Surrogate-model predictions

Calculations on C on La's site next to Lu on La's site in rhombohedral LaAlO3 in R-3c with ML-predicted HSE06 yield an energy released by the reaction C_La(-3) + Lu_La(0) → C_La–Lu_La(-3) of 0.33 eV.
With ML-HSE06, we obtain for a complex of Be at a Hf site and Sc on the Hf site in monoclinic HfO2 in P21/c (remark: shallow levels aren't counted) a E(+1/0) − E_VBM of 0.64 eV.
With ML-predicted HSE06, we obtain for the O monovacancy and an interstitial Fe atom on neighbouring sites in wurtzite BeO in P63mc a binding energy (positive if they attract) (Fermi level at mid-gap) of 2.01 eV.
Calculations on the Fe interstitial carrying total charge +3 in SnO2 in P42/mnm (rutile) with ML-r2SCAN yield a migration barrier of 0.53 eV.
Calculations on Fe on the Al site paired with a Zr atom occupying an Al site in wurtzite AlN with ML-predicted HSE06 (remark: shallow levels aren't counted) yield a ε(+1/0) − E_V of 2.61 eV.
With ML-r2SCAN, we obtain for Te_O with a neighbouring V_O with charge +2 in SnO (tetragonal) a rate-limiting migration barrier of 2.34 eV.
With ML-predicted r2SCAN, we obtain for Sb(i) carrying total charge -1 in fluorite CaF2 a diffusion barrier of 0.76 eV.
Calculations on Ge on Si's site next to P on Si's site in β-Si3N4 with surrogate HSE06 (remark: shallow levels aren't counted) yield a -3/-5 level, VBM-referenced of 5.65 eV.
With estimated r2SCAN, we obtain for Na on La moving with a neighbouring V_La in charge state -5 in hexagonal La2O3 a rate-limiting migration barrier of 1.64 eV.
With ML-predicted HSE06, we obtain for the nearest-neighbour pair of O substituting for C and the Ge-on-C substitution in 4H-SiC a binding energy (positive if they attract) (Fermi level at the conduction band's bottom) of 0.92 eV.
Calculations on the Ba_W-S_W pair in tungstenite (WS2) in P63/mmc with estimated HSE06 yield a binding energy (positive if they attract) (Ba_W(0) + S_W(0) → Ba_W–S_W(0)) of 1.49 eV.
Calculations on a nearest-neighbor pair of an O_i interstitial and a Sc_Si substitution in silicon with estimated HSE06 (remark: shallow levels aren't counted) yield a location of ε(0/-1) above the valence band edge of 0.61 eV.
With ML-HSE06, we obtain for the B_Zr-Sr_Zr complex in monoclinic ZrO2 in P21/c (remark: shallow levels aren't counted) a location of ε(-1/-3) above the valence band edge of 1.98 eV.
With estimated HSE06, we obtain for a Te_O substitution next to a H_i interstitial in Hf0.5Zr0.5O2 in hafnia's polar orthorhombic form, with Hf and Zr in alternate (001) planes (remark: shallow levels aren't counted) an energy of the -1/-3 transition below the conduction band bottom of 0.28 eV.
With surrogate r2SCAN, we obtain for the interstitial Mn atom carrying total charge +2 in Cu2O in Pn-3m (cuprite) a long-range migration barrier of 0.44 eV.
Calculations on Mg on Ga's site next to Na on Ga's site in In0.5Ga0.5As, with In and Ga in alternate (001) planes (the real alloy is mostly random) with ML-predicted HSE06 yield a binding energy for all-neutral constituents of 0.23 eV.
Calculations on migration of interstitial Co in LiTaO3 in R3c (rhombohedral, charge +3) with estimated HSE06 yield a migration barrier of 2.51 eV.
Calculations on an extra Co atom between lattice sites and S on the N sublattice on neighbouring sites in wurtzite GaN in P63mc with ML-predicted HSE06 yield a binding energy associated with S_N(+1) + Co_i(+1) + 2 e⁻ → S_N–Co_i(0) of -0.55 eV.
With ML-predicted HSE06, we obtain for the Lu-on-Sc substitution in the first coordination shell of N occupying one O site in cubic Sc2O3 in Ia-3 (remark: shallow levels aren't counted) a (0/-1) level measured from the valence band maximum of 2.17 eV.
With surrogate HSE06, we obtain for the Re_Al-Zr_Al pair in α-Al2O3 (remark: shallow levels aren't counted) a transition level above valence band (+5/+4) of 0.2 eV.
Calculations on As on O's site next to P on Si's site in zircon, ZrSiO4 with ML-estimated HSE06 yield a fixed-charge binding energy for As_O(0) + P_Si(+1) → As_O–P_Si(+1) of 0.56 eV.
Calculations on substitutional Fe on the Ga site next to one C atom in an interstitial position in β-Ga2O3 with ML-predicted HSE06 (remark: shallow levels aren't counted) yield a transition level above valence band (+1/0) of 3.18 eV.
Calculations on an interstitial Li atom immediately neighbouring a single Sb atom replacing Si in α-quartz SiO2 with ML-estimated HSE06 yield an energy released by the reaction Sb_Si(+1) + Li_i(+1) → Sb_Si–Li_i(+2) of -1.1 eV.
Calculations on the 1NN complex of W at a site normally held by Si with Lu at a site normally held by Si in Si2N2O in Cmc21 with ML-HSE06 (remark: shallow levels aren't counted) yield a transition level above valence band (+2/+1) of 0.21 eV.